RT ML-estimated volume per atom of Rb$_{2}$InSi$_{4}$HO$_{11}$: 14.2 Å³/atom
Worth remembering: Nd$_{2}$P$_{3}$H$_{3}$Se$_{10}$ has an ML-estimated mean atomic volume of 24 Å³.